# Properties predicted by machine learning for materials that may not exist

Formula, Space group, Case, Theory, Remark, (-/0) charge transition level above the VBM [eV]
Li2CN2, I4/mmm, substitutional Ni impurity at the Li site (Ni_Li), ML-r2SCAN with HSE06 band edges, further charges may be stable, 4.04
GaTaO4, P2/c, N on O's site, ML-r2SCAN with HSE06 band edges, further charges may be stable, 2.24
Zn4TeSe3, R3m, N on Te's site, ML-r2SCAN+rVV10 with HSE06 band edges, further charges may be stable, 0.06
Ag2SiTe2S, Cmc21, Ag vacancy (V_Ag), ML-DD-RSH-CAM, further charges may be stable, 0.04